At the ML-r2SCAN+rVV10 level, AlO(OH) (2L) (remark: this method failed a lab check) shows a work of separation of 0.931 J/m².

According to ML-r2SCAN+rVV10, bilayer CdPb2O2Cl2 (remark: this method failed a lab check) has a work of separation of 0.358 J/m².

According to ML-r2SCAN+rVV10, RhBr3 (2L) (remark: this method failed a lab check) has a work of separation of 0.227 J/m².

At the ML-r2SCAN+rVV10 level, SiAs2 (2L) (remark: this method failed a lab check) shows a work of separation of 0.291 J/m².

At the ML-r2SCAN+rVV10 level, bilayer HfNbS4 (remark: this method failed a lab check) shows a work of separation of 0.325 J/m².

At the ML-r2SCAN+rVV10 level, bilayer CaCl2(H2O)2 (remark: this method failed a lab check) shows a work of separation of 0.410 J/m².

According to ML-r2SCAN+rVV10, CuSi2Te2O6F6 (2L) (remark: this method failed a lab check) has a work of separation of 0.342 J/m².

At the ML-r2SCAN+rVV10 level, Sr3Fe2O5Br2 (2L) (remark: this method failed a lab check) shows a work of separation of 0.317 J/m².

According to ML-r2SCAN+rVV10, SnSeS (2L) (remark: this method failed a lab check) has a work of separation of 0.250 J/m².

At the ML-r2SCAN+rVV10 level, MnSTe3 (2L) (remark: this method failed a lab check) shows a work of separation of 0.371 J/m².

At the ML-r2SCAN+rVV10 level, KC3H3O3 (2L) (remark: this method failed a lab check) shows a work of separation of 0.223 J/m².

According to ML-r2SCAN+rVV10, bilayer VMoTe4 (remark: this method failed a lab check) has a work of separation of 0.358 J/m².

At the ML-r2SCAN+rVV10 level, PdO2 (2L) (remark: this method failed a lab check) shows a work of separation of 0.384 J/m².

At the ML-r2SCAN+rVV10 level, bilayer GaSnTe (remark: this method failed a lab check) shows a work of separation of 0.243 J/m².

According to ML-r2SCAN+rVV10, CoTe2 (2L) (remark: this method failed a lab check) has a work of separation of 0.786 J/m².

At the ML-r2SCAN+rVV10 level, CaSeO3 (2L) (remark: this method failed a lab check) shows a work of separation of 0.311 J/m².

According to ML-r2SCAN+rVV10, bilayer PbBi2Te4 (remark: this method failed a lab check) has a work of separation of 0.307 J/m².

At the ML-r2SCAN+rVV10 level, RhAuS4 (2L) (remark: this method failed a lab check) shows a work of separation of 0.447 J/m².

According to ML-r2SCAN+rVV10, the MnI2 bilayer (space group No. 164) (remark: this method failed a lab check) has a work of separation of 0.198 J/m².

At the ML-r2SCAN+rVV10 level, Bi4O3Se3 (2L) (remark: this method failed a lab check) shows a work of separation of 0.353 J/m².

At the ML-r2SCAN+rVV10 level, Pt3S4Cl (2L) (remark: this method failed a lab check) shows a work of separation of 0.400 J/m².

At the ML-r2SCAN+rVV10 level, bilayer CoPS4 (remark: this method failed a lab check) shows a work of separation of 0.264 J/m².

At the ML-r2SCAN+rVV10 level, bilayer SnPS3 (remark: this method failed a lab check) shows a work of separation of 0.241 J/m².

At the ML-r2SCAN+rVV10 level, bilayer HfNBr (remark: this method failed a lab check) shows a work of separation of 0.254 J/m².